Machine-learning estimates, not calculations

| Crystal | Case | Method | Remark | Result |
|---|---|---|---|---|
| zinc-blende ZnSe | Ge_Zn–V_Zn complex [0] | surrogate HSE06 | - | migration barrier 1.87 eV |
| β-Ga2O3 | Ga vacancy adjacent to one Ca atom in place of a host Ga atom | surrogate HSE06 | shallow levels aren't counted | transition level below conduction band (+1/0) 2.85 eV |